Estimates, from a fitted model

# ML-estimated bulk modulus K [GPa]; ML-estimated average volume per atom [Å³]; ML-estimated formation enthalpy per atom [eV/atom]; ML-estimated Debye temperature [K]
CrClO2 18.1 17.6 -1.50 240
Sc6RhO12 182 11.2 -3.36 570
HgSe2 46.7 25 -0.15 160
Mn0.2Zn0.8Se 61 23 -0.86 250
Ho2I3N 27.9 31 -1.73 150
Sc3Pd4B4 170 12.8 -0.77 400
ReFeIn5 81 21 0.02 250
ZnPb 43.3 23 0.00 120
SmO4 81 13.2 -1.96 350
GdO6 [Pm-3m] 33.5 14.5 -1.10 260
Zr2Sc2O7 180 12.0 -3.79 640
Gd0.91Eu0.09H3O3 71 9.0 -2.08 380
CeRu4Al12 130 15.8 -0.58 430
hexagonal GdSiNi [P-62m] 108 17.6 -0.80 300
B6S 180 8.8 -0.42 1200
K6Na2S5O16 33.7 14.9 -2.03 360
GeFeS3 39.4 19.5 -0.53 280
Zr3SnO8 192 11.5 -3.34 530
Co4SiC4 224 9.2 0.03 590
ScAg2Si2 103 17.1 -0.34 360
silicon monofluoride (SiF) 22.3 16.7 -1.78 330
Gd2Mg2Mn2SiO11 168 10.8 -2.98 540
Y2Pt2O7 216 11.9 -2.26 450
RbNi0.15Be0.85F3 30.0 15.1 -3.25 300
TiAl3P3O14 45.3 13.6 -2.99 490
cubic La3As5.4Te1.6 [Im-3m] 68 26 -1.23 250
CsZnF3 43.3 17.1 -2.86 270
Al6P 81 18.2 -0.14 460
orthorhombic Nd5Ir2AgS5O7 [Pnma] 109 16.5 -2.34 310
Bi2Cd0.15Au0.85 63 27 -0.02 120
MnPtO3 189 11.2 -1.28 390
Yb3P4 93 20 -1.26 270